Approximate values from a learned model for materials that may not exist (not calculations):

When C6H10N3O11As2Tb (C2/c) is calculated with ML-r²SCAN+rVV10, the K0 is 32.7 GPa.